Estimated by a model fitted to DFT

AlF$_{3}$(10$\bar{1}$0) (rhombohedral trifluoride structure) covered by Cu(001) / ML-predicted r²SCAN+rVV10 (remark: this method failed a lab check: a work of adhesion's change between two substrates) / interfacial cleavage energy: 0.26 J/m^2
CuRhO$_{2}$(10$\bar{1}$4) with a Li$_{2}$PdO$_{2}$(001) overlayer / ML-predicted r²SCAN+rVV10 / work of separation (WoS): 0.9 J/m^2
SrO(100) with a ScAl$_{3}$(100) overlayer / ML-predicted r²SCAN+rVV10 (remark: this method failed a lab check: work of separation) / work of separation (WoS): 0.89 J/m^2
SnO$_{2}$(110) (rutile structure) covered by Hf(0001) / ML-predicted r²SCAN+rVV10 (remark: this method failed a lab check: a work of adhesion's change between two substrates) / interfacial cleavage energy: 4.69 J/m^2